Machine-learning estimates, not calculations

Q: What does ML-estimated HSE06 give for a Fe<sub>i</sub>-P<sub>Te</sub> pair in zinc-blende ZnTe?
A: The pairing energy for neutral pair from neutral constituents (isolated defects minus complex) is 1.51 eV.

Task: estimate the ML-predicted HSE06 result for F on O's site next to interstitial Cl in cubic Sc2O3 (Ia-3).
Answer: pairing energy for F<sub>O</sub>[+] + Cl<sub>i</sub>[+] → (F<sub>O</sub>-Cl<sub>i</sub>)[2+] (isolated defects minus complex) -0.03 eV